Estimates, from a fitted model

Columns: ML-estimated thermal conductivity [W/(m K)]; ML-estimated characteristic Debye temperature [kelvins]; ML-estimated atomic volume [Å³/atom]
RbSeO3 | 1.08 217 18.1
ZnY2S4 | 3.11 312 24
RuIn2 | 4.33 315 18.8
RbYMo2O8 | 2.61 288 15.8
Ni2As3 | 21.0 341 15.3
PtRb2Se2 | 1.30 172 29
Zr2Ca3O7 | 3.08 591 13.2
CuCr1.57Sn0.43S4 [Fd-3m] | 1.60 322 17.7
Ca0.258Sr0.75Mg0.984Fe0.005Mn0.003C2O6 | 3.33 507 11.0
Li0.23Ag0.77InSe2 | 0.82 178 26
SnAu3P7 | 3.07 302 19.3
SrAsO3 | 2.03 356 15.1
DyGeCdAs3 | 1.65 244 24
W5O4F22 | 1.23 194 15.0
SnW2O8 | 4.47 311 17.0
BiGd2LaS2O4 | 1.53 293 18.2
TiGeO4 | 4.97 675 10.1
HgNaF2 | 2.06 211 15.3
Cr0.3Ce0.7Sb | 1.76 214 27
PtOs2 | 64 405 14.3
TiC0.81B0.09 | 31.8 859 10.8
Ga4SrSe7 | 0.70 226 25
chalcopyrite MgGeP2 | 21.3 397 22
LiNdTe2 | 1.37 199 30
Nb4Mn3Te2As3S3 | 3.14 240 19.1
Ca0.97Mg0.03CO3 | 2.35 502 11.7
ONiSn | 15.5 303 14.4
Cu0.95Ag0.05SbSe2 | 1.35 210 24
AgSbSeO | 0.64 220 18.5
Ca3YP3 | 2.31 385 24
K2CF3 | 1.36 269 17.5
Y4K2O7 | 3.11 439 15.9